ML estimates for materials that may not exist

orthorhombic Au3Si(102) (Pmmn) | ML-DFT (r2SCAN) | E_surf 0.63 J m⁻²
monoclinic Na3Mg2US6 (C2/m), at T = 300 K | ML-DFT (r2SCAN) | kL (no isotope scattering) 2.94 W m⁻¹ K⁻¹
orthorhombic Cs6GdSi3P11 (Ibam) | ML-HSEsol | estimated electronic band gap 2.08 eV
film of Hf3Sn on Al2O3 | ML-DFT (r2SCAN) (remark: a learned potential made the glass; this method failed a lab check) | EWF 3.79 eV
monoclinic Li5BrO6 (C2/m) | ML-hybrid DFT (HSE06) | estimated electronic band gap 3.26 eV
Ca2TeF2 (P-3m1) | ML-r2SCAN+rVV10 | valence-band hole effective mass 0.87 mₑ
tetragonal Sr2HfSe4 (I4/mmm) | ML-r2SCAN+rVV10 | electron band mass 0.259 mₑ
cubic HfV3C4 (Pm-3m) | ML-DFT (r2SCAN) | bulk resistivity at room temperature 60 μΩ cm
monolayer BiOBr on a Cd(10-10) electrode | ML-r2SCAN+rVV10 with HSE06 band edges (remark: this method failed a lab check) | n-type SBH -0.39 eV
Li2ZnSiSe4 (I-4), at 300 K | ML-DFT (r2SCAN) | kL (no isotope scattering) 7.1 W m⁻¹ K⁻¹
melt-quenched amorphous Ga33Se42S25 | an ML model of a learned potential | mass density 4.00 g/cm^3
melt-quenched amorphous Ge30Se67S3 | ML-r2SCAN+rVV10 (remark: a learned potential made the glass) | formation energy -0.17 eV/atom